Machine-learning estimates, not calculations

ML-estimated r²SCAN+rVV10 run on V₃B₂ (110) deposited on V (110) finished: work of separation = 7.5 J/m²
ML-estimated r²SCAN+rVV10 run on K₂PtCl₄ (111) deposited on LaAsTe (001) finished: work of separation = 0.6 J/m²